Estimates from a network trained on simulations for known or invented materials (not simulated directly):

ML-r²SCAN run on CaMgSi2Pd4 (I4_1/acd) finished: formation energy from the elements = -0.8 eV atom⁻¹
ML-r²SCAN run on P2CrO6 (P4_2/mnm) finished: bulk modulus B = 165 GPa
an ML model of a dielectric-dependent hybrid + spin-orbit coupling run on β-Al0.5In0.25Ga1.25O3/β-(Al0.625Ga0.375)2O3 interface, strained to β-Al1.5Ga0.5O3 (010) (remark: this method failed a lab check) finished: valence band lineup (β-Al0.5In0.25Ga1.25O3 measured from β-Al1.25Ga0.75O3) = 0.3 eV
ML-HSE06 run on InO6P (C2) finished: estimated energy band gap = 4.5 eV